Machine-learning estimates, not calculations

Task: estimate the surrogate HSE06 result for C at a site normally held by O adjacent to In at a site normally held by La in hexagonal La2O3 (P-3m1).
Answer: binding energy (positive if they attract) (between neutral defects) 1.02 eV

Q: What does estimated HSE06 give for the first-neighbour pair formed by one Be atom in an interstitial position and Ta occupying one Ga site in wurtzite GaN?
A: The binding energy of the neutral pair is 0.79 eV.

Q: What does estimated HSE06 give for a single Fe atom replacing La directly beside the Hf-on-Al substitution in rhombohedral LaAlO3?
A: The binding energy (positive if they attract) (Fe_La(+2) + Hf_Al(+1) → Fe_La–Hf_Al(+3)) is 0.03 eV.

Q: What does ML-predicted HSE06 give for the nearest-neighbour configuration of a single Mn interstitial and the S-on-Si substitution in 4H-SiC (P63mc) (remark: shallow levels aren't counted)?
A: The +2/+1 thermodynamic level (from VBM) is 1.2 eV.

Q: What does ML-estimated HSE06 give for W on Hf's site next to interstitial Mn in monoclinic HfO2 (remark: shallow levels aren't counted)?
A: The thermodynamic -2/-3 level above the valence band is 5.36 eV.

Task: estimate the ML-r2SCAN result for interstitial W diffusion in TiO2 (P42/mnm) (rutile, charge +3).
Answer: migration barrier 1.97 eV

Task: estimate the surrogate HSE06 result for substitutional Mg on the Ga site adjacent to an extra C atom between lattice sites in β-Ga2O3 (remark: shallow levels aren't counted).
Answer: transition level above valence band (+2/+1) 0.36 eV

Q: What does ML-estimated HSE06 give for the Cl_P-Mo_In pair in zinc-blende InP (F-43m) (remark: shallow levels aren't counted)?
A: The ε(+2/+1) above the valence band maximum is 0.59 eV.

Task: estimate the estimated HSE06 result for the B_Si-Mn_i complex in zinc-blende SiGe (F-43m) (an ordered alloy).
Answer: binding energy at E_F = mid-gap 0.63 eV

Q: What does ML-predicted HSE06 give for a nearest-neighbor pair of Na in place of one B atom and Hf at a B site in bulk hexagonal BN?
A: The binding energy (positive if they attract) (Fermi level at the conduction band's bottom) is 0.21 eV.

Task: estimate the surrogate HSE06 result for Nb substituting for Si and the C-on-Si substitution side by side in β-Si3N4 (remark: shallow levels aren't counted).
Answer: thermodynamic charge transition level (+2/+1) from the valence band 0.01 eV

Task: estimate the ML-predicted HSE06 result for migration of interstitial As in In2O3 (Ia-3) (bixbyite, charge +1).
Answer: migration barrier 1.45 eV

Task: estimate the ML-HSE06 result for Sn on Zn's site next to interstitial vanadium (V, which isn't a vacancy) in wurtzite ZnO (P63mc) (remark: shallow levels aren't counted).
Answer: (3+/2+) charge transition level above the VBM 1.57 eV

Q: What does ML-HSE06 give for a nearest-neighbor pair of a S atom occupying an O site and substitutional Na on the Ge sublattice in quartz-type GeO2 (remark: shallow levels aren't counted)?
A: The +1/-1 charge-state transition energy above the VBM is 2.66 eV.

Q: What does ML-r2SCAN give for the 0 state of S atom at an interstitial site in Cu2O (cuprite)?
A: The migration barrier is 0.52 eV.

Q: What does ML-estimated r2SCAN give for vacancy-mediated As_O (V_O partner) [+1] in Y2O3 (Ia-3) (bixbyite)?
A: The long-range migration barrier is 2.28 eV.

Task: estimate the ML-HSE06 result for a complex of the Cr interstitial and interstitial F at nearest-neighbour separation in diamond cubic Si.
Answer: binding energy for E_F pinned at the conduction band's bottom 1.05 eV

Task: estimate the ML-predicted r2SCAN result for the -2 state of Sr_Ca + V_Ca complex in CaF2 (Fm-3m) (fluorite-type).
Answer: migration barrier 2.65 eV

Q: What does surrogate HSE06 give for As at a site normally held by N adjacent to a single Mg atom replacing Al in wurtzite AlN?
A: The binding energy for E_F pinned at the conduction band's bottom is -0.12 eV.

Task: estimate the ML-HSE06 result for a nearest-neighbor pair of Zn at a Ge site and a Zn atom occupying a Ge site in diamond-cubic Ge.
Answer: binding energy for Zn_Ge(-2) + Zn_Ge(-2) + 2 h⁺ → Zn_Ge–Zn_Ge(-2) -0.26 eV

Task: estimate the surrogate r2SCAN result for B on the Ti site paired with a Ti vacancy in C54 TiSi2.
Answer: kinetic barrier to long-range diffusion 3.21 eV

Task: estimate the ML-HSE06 result for copper in place of one hafnium atom paired with lanthanum on the zirconium site in Hf0.5Zr0.5O2 in hafnia's polar orthorhombic form, with Hf and Zr in alternate (001) planes.
Answer: Fermi-level-dependent binding energy at the conduction band's bottom -0.06 eV

Q: What does estimated r2SCAN give for the +1 state of interstitial Co in ZnSe (F-43m) (zinc-blende)?
A: The migration barrier is 0.53 eV.

Q: What does ML-predicted HSE06 give for an interstitial Na atom and the Sn-on-Al substitution side by side in alpha-Al2O3 (remark: shallow levels aren't counted)?
A: The energy of the +2/0 transition above the valence band top is 5.22 eV.

Task: estimate the ML-HSE06 result for an extra C atom between lattice sites as a nearest neighbour of substitutional P on the As site in cubic BAs.
Answer: reaction energy gain for P_As(0) + C_i(0) → P_As–C_i(0) 0.64 eV

Task: estimate the ML-predicted HSE result for an interstitial nitrogen atom complexed with an interstitial vanadium atom in zinc-blende aluminum arsenide (F-43m) (remark: shallow levels aren't counted).
Answer: transition level above valence band (+1/0) 0.97 eV

Q: What does ML-estimated HSE06 give for F occupying one C site with Sn substituting for C as its nearest neighbour in diamond (remark: shallow levels aren't counted)?
A: The ε(+2/+1) above the valence band maximum is 0.65 eV.

Q: What does estimated HSE06 give for a single As atom replacing Ga and Cl substituting for As side by side in ZB GaAs?
A: The energy lowering upon pairing, As_Ga(0) + Cl_As(+1) → As_Ga–Cl_As(+1) is 1.37 eV.

Q: What does ML-estimated HSE06 give for B on Sn's site next to Sb on Sn's site in rutile SnO2 (remark: shallow levels aren't counted)?
A: The transition level for +2/+1 relative to the VBM is 0.19 eV.

Q: What does ML-r2SCAN give for interstitial Se in the +2 charge state in LiTaO3 (rhombohedral)?
A: The migration enthalpy is 1.41 eV.

Q: What does ML-estimated HSE06 give for the Zn_Cd-Te_i pair in zinc-blende CdTe (remark: shallow levels aren't counted)?
A: The transition level for +2/+1 relative to the VBM is 0.15 eV.

Q: What does ML-estimated HSE06 give for the nearest-neighbour pair of one Fe atom in an interstitial position and As at a site normally held by O in InGaZnO4 (P2/m) (an ordered alloy)?
A: The binding energy for As_O(+5) + Fe_i(+2) → As_O–Fe_i(+7) is -2.05 eV.